# ML estimates for materials that may not exist

ML-r2SCAN with HSE06 band edges predicts that a vacant selenium site (Va_Se) in Cu2MgSiSe2Te2 (Fmm2) (in the growth that favours it most) (remark: further charges may be stable) has a formation energy E_f of the defect with charge 0 for a Fermi level at the top of the valence band of 2.1 eV.